ML-r2SCAN predicts that a-Fe–Co–B (60 at.% Fe, 16 at.% Co and 24 at.% B) (remark: a learned potential made the glass; the modulus is about 15% above a fully relaxed glass's) has a Young's modulus of elasticity of 188 GPa.

ML-HSE06 on a learned potential's paths gives V_Ca migration in Ca1 Lu2 O4 in Cmcm, No. 63 (ion charge: 2, path: the easiest) a diffusion barrier of 1.11 eV.